These calculated values have been blurred a little, so none is exact

At the approximate hybrid DFT (HSE06) level, Be$_{i}$ migration in zircon-type HfSiO$_{4}$ (space group I4$_{1}$/amd) (q=+2) shows a migration energy (E$_{m}$) parallel to [0 0 1] of 0.59 eV.
According to approximate hybrid DFT (HSE06), the Zr$_{Hf}$–Zr$_{Hf}$ complex in monoclinic HfO$_{2}$ has a (0/1-) defect level above the top of the valence band of 5.37 eV.
At the approximate hybrid DFT (HSE06) level, the Li$_{Zn}$–Va$_{Zn}$ complex in wurtzite ZnO (remark: Li_Zn probably holds its hole too weakly here) shows a binding energy E$_{b}$ for E$_{F}$ = E$_{v}$ + E$_{g}$/2 (> 0 is attractive) of -0.13 eV.
According to approximate DFT (r2SCAN), Mg$_{i}$ migration in anatase TiO$_{2}$ (space group I4$_{1}$/amd) (q=+2) has a migration barrier in all three dimensions of 1.06 eV.
At the approximate hybrid DFT (HSE06) level, a complex of substitutional Cl on the C site and substitutional vanadium on the Si site in 4H-SiC (remark: Cl_C–vanadium_Si(+4) may not be converged; at or just beyond a band edge in HSE06) shows a (4+/3+) defect level above the top of the valence band of -0.19 eV.
At the approximate hybrid DFT (HSE06) level, the Ca$_{Zr}$–Mg$_{Zr}$ complex in monoclinic ZrO$_{2}$ (remark: the host may rearrange around Ca_Zr–Mg_Zr(-2)) shows a (2-/4-) defect level above the top of the valence band of 1.94 eV.
At the approximate hybrid DFT (HSE06) level, the Be$_{B}$–O$_{N}$ complex in h-BN (space group P6$_{3}$/mmc) shows a binding energy E$_{b}$ for neutral defects (> 0 is attractive) of 6.34 eV.
At the approximate hybrid DFT (HSE06) level, Bi on Si's site next to a vacancy of Si in diamond cubic Si (space group Fd-3m) shows a binding energy E$_{b}$ for (Bi$_{Si}$–Va$_{Si}$)$^{0}$ formed from Bi$_{Si}^{1+}$ + Va$_{Si}^{1-}$ (> 0 is attractive) of 1.92 eV.
According to approximate hybrid DFT (HSE06), Si on In's site next to a vacancy of In in bixbyite In2O3 (space group Ia-3) has a binding energy E$_{b}$ for neutral defects (> 0 is attractive) of 1.85 eV.
According to approximate hybrid DFT (HSE06), the Hf$_{In}$–O$_{i}$ complex in InGaZnO$_{4}$ (space group P2/m) (chemically ordered alloy) has a binding energy E$_{b}$ for neutral defects (> 0 is attractive) of 0.09 eV.
At the approximate hybrid DFT (HSE06) level, Zr$_{i}$ migration in corundum Al$_{2}$O$_{3}$ (space group R$\bar{3}$c) (q=+2) shows a migration energy (E$_{m}$) parallel to [0 0 1] of 3.08 eV.
At the approximate hybrid DFT (HSE06) level, the Va$_{Si}$–F$_{i}$ complex in zinc-blende Si$_{0.5}$Ge$_{0.5}$ (chemically ordered alloy) (remark: v_Si–F_i(-1) can rearrange into a lower defect; F_i can rearrange into a lower defect) shows a binding energy E$_{b}$ for (Va$_{Si}$–F$_{i}$)$^{1-}$ formed from Va$_{Si}^{0}$ + F$_{i}^{1-}$ (> 0 is attractive) of 1.82 eV.
According to approximate hybrid DFT (HSE06), the C$_{Si}$–F$_{i}$ complex in α-quartz SiO$_{2}$ (space group P3$_{2}$21) (remark: some electrons of C_Si–F_i(-3) may be the host's own; C_Si–F_i(-3) may not be converged; C_Si–F_i can rearrange into a lower defect; some electrons of C_Si(-2) may be the host's own; the host may rearrange around C_Si(-2); F_i can rearrange into a lower defect) has a binding energy E$_{b}$ for (C$_{Si}$–F$_{i}$)$^{3-}$ formed from C$_{Si}^{2-}$ + F$_{i}^{1-}$ (> 0 is attractive) of -0.53 eV.
At the approximate hybrid DFT (HSE06) level, the In$_{Ga}$–Va$_{Ga}$ complex in monoclinic Ga$_{2}$O$_{3}$ (remark: In_Ga–v_Ga can rearrange into a lower defect; v_Ga can rearrange into a lower defect) shows a binding energy E$_{b}$ for neutral defects (> 0 is attractive) of -0.05 eV.